{"compound": "Co4In7Sr", "space_group": "Pmm2", "system": "(121) face", "method": "ML-r2SCAN", "work function [eV]": 4.0}
{"compound": "CuS (copper(II) sulfide)", "space_group": "P63/m", "system": "V_S×, S-rich", "method": "ML-r²SCAN+D4", "defect formation energy [eV]": 1.5}